Machine-learning estimates, not calculations

α-quartz SiO2 [P3221], Nb substituting for Si with one Li atom in place of a host Si atom as its nearest neighbour by ML-predicted HSE06 (remark: shallow levels aren't counted) -> position of the -1/-2 level above the VBM 3.52 eV
HfSiO4 [I41/amd], first-neighbour pair formed by a single Cl interstitial and Be occupying one Hf site by ML-estimated HSE06 -> association energy for Be_Hf(+1) + Cl_i(+1) → Be_Hf–Cl_i(+2) 2.41 eV
4H-SiC, P on Si's site next to interstitial Cr by ML-HSE06 -> complex binding energy for total charge +1 0.42 eV
aluminum nitride, pair made of a Ca-for-Al substitution and vanadium in an interstitial position by ML-estimated DFT-HSE06 -> E_bind (energy cost of separating the pair) for neutral pair from neutral constituents 4.19 eV
C [Fd-3m], complex of N substituting for C and O occupying one C site at nearest-neighbour separation by surrogate HSE06 (remark: shallow levels aren't counted) -> +1/0 ionization level above the VBM 2.21 eV
2H-WS2, C on S's site next to Ti on W's site by ML-predicted HSE06 -> binding energy (positive if they attract) (C_S(0) + Ti_W(0) → C_S–Ti_W(0)) 0.3 eV
orthorhombic Si2N2O, niobium atom occupying a silicon site next to interstitial manganese by surrogate HSE06 -> binding energy (Fermi level at the conduction band's bottom) 0.13 eV
monoclinic HfO2 [P21/c], 1NN complex of the Se_O substitutional defect with the Y_Hf substitutional defect by ML-HSE06 -> stabilization energy of the pair in Se_O(0) + Y_Hf(-1) → Se_O–Y_Hf(-1) 0.18 eV
GaN, I interstitial in charge state +1, wurtzite by surrogate HSE06 -> migration enthalpy 1.22 eV
θ-Al2O3 [C2/m], Ga occupying one Al site adjacent to substitutional W on the Al site by ML-HSE06 -> energy released by the reaction Ga_Al(0) + W_Al(-2) → Ga_Al–W_Al(-2) 0.05 eV
monoclinic ZrO2 [P21/c], Zn_Zr-F_i complex by ML-predicted HSE06 -> complex binding energy, Zn_Zr(0) + F_i(0) → Zn_Zr–F_i(0) 1.35 eV
CaF2 [Fm-3m], In migration by the interstitial mechanism, fluorite-type, charge +1 by ML-estimated HSE06 -> migration barrier 1.22 eV